crystal	theory	remark	result
rhombohedral RbSmSe₂(101̄1) on top of hexagonal SrIn₂P₂(0001)	ML-r2SCAN+rVV10 with HSE06 band edges	4f levels left out	valence band discontinuity ΔEv (positive if higher in RbSmSe₂) -1.5 eV
tetragonal AlGaAs₂(001) [zincblende (100)] on top of orthorhombic dysprosium chloride (010)	ML-r2SCAN+rVV10 with HSE06 band edges	4f levels left out	valence band discontinuity ΔEv (positive if higher in AlGaAs₂) 3.8 eV
P42/mnm TiO2(100) on Pnma SrZrO3(010)	ML-r2SCAN+rVV10 with HSE06 band edges	-	valence band discontinuity ΔEv (positive if higher in TiO₂) 0.4 eV
tetragonal copper(I) sulfide (100) on top of rhombohedral NaInSe₂(011̄2)	ML-r2SCAN+rVV10 with HSE06 band edges	-	valence band discontinuity ΔEv (positive if higher in Cu₂S) 1.0 eV
P-3m1 La2O2S(01-11) on Fd-3m Si(100)	ML-r2SCAN+rVV10 with HSE06 band edges	-	valence band discontinuity ΔEv (positive if higher in La₂O₂S) -2.4 eV
orthorhombic magnesium germanium nitride (010) on top of tetragonal hafnium oxide (100)	ML-r2SCAN+rVV10 with HSE06 band edges	-	valence band discontinuity ΔEv (positive if higher in MgGeN₂) 1.6 eV
cubic barium oxide (100) on top of hexagonal BaAgSb(0001)	ML-r2SCAN+rVV10 with HSE06 band edges	-	valence band discontinuity ΔEv (positive if higher in BaO) -3.0 eV
cubic sodium chloride (100) on top of monoclinic PbTi₃O₇(100)	ML-r2SCAN+rVV10 with HSE06 band edges	-	valence band discontinuity ΔEv (positive if higher in NaCl) -1.4 eV